README: all listed values are machine-learned estimates of what the stated method would give and should not be cited as calculations or measurements. Some random noise has been added.

Within ML-estimated r2SCAN meta-GGA, the dopant segregation energy (positive if the dopant prefers the semiconductor interior to every interface site) for an interface between amorphous Al<sub>2</sub>O<sub>3</sub> and Si(100) containing the Cr interstitial (remark: an idealized interface; a learned potential made the glass) comes to 0.1 eV.
We consider substitutional N at an interface site in the CuTe/Si(110) stack (remark: an idealized interface), for which the ML-estimated r2SCAN meta-GGA best-site segregation energy (interface minus semiconductor interior) is about -3.7 eV.
Entry for Be on a host lattice site at the interface of Sb (arsenic type) on Ge(110) (remark: an idealized interface): ML-estimated r2SCAN meta-GGA segregation energy (energy change on moving the dopant from inside the semiconductor to its most stable interface site) = about -0.56 eV.
The ML-estimated r2SCAN meta-GGA value of the segregation energy (best interface site versus semiconductor bulk, negative values favour pile-up) for interstitial B in the interfacial region of YZn (relaxed from COD 1541248)/Si(110) (remark: an idealized interface) is -3.8 eV.
As for Ti at an interstitial site at the junction of PdGa and Si(100) (remark: an idealized interface), the interfacial segregation energy (energy at the preferred interface site, taking the semiconductor interior as zero) with ML-estimated r2SCAN meta-GGA comes out at about -1.8 eV.
As for O at an interstitial site at the interface of ZrRh<sub>3</sub> on Si(100) (remark: an idealized interface), the segregation energy (best interface site versus semiconductor bulk, negative values favour pile-up) with ML-estimated r2SCAN meta-GGA comes out at about -0.17 eV.
Based on ML-estimated r2SCAN meta-GGA, the energy of segregation (dopant at the optimal interface site minus dopant in the semiconductor) for an interstitial vanadium atom at the interface between Sb and Ge(110) (remark: an idealized interface) is estimated at -0.7 eV.
Q: What is the ML-estimated r2SCAN meta-GGA interface segregation energy (referenced to the dopant inside the semiconductor, negative if the best interface site attracts it) for one Ga atom in place of a host Si atom at the SiGe(110) face beneath a layer of Ta (bcc) (remark: an idealized interface)? A: -0.52 eV.
The table lists the ML-estimated r2SCAN meta-GGA segregation energy (best interface site versus semiconductor bulk, negative values favour pile-up) for one C atom in place of a host Si atom located at the Si(100)/Ca<sub>5</sub>Ge<sub>3</sub> boundary (remark: an idealized interface) as 0.0 eV.
Applied to substitutional Mg on the Si site at the Sc<sub>2</sub>Pt (relaxed from COD 2106085)/Si(111) interface (remark: an idealized interface), ML-estimated r2SCAN meta-GGA gives the segregation energy per dopant atom as about -1.47 eV.
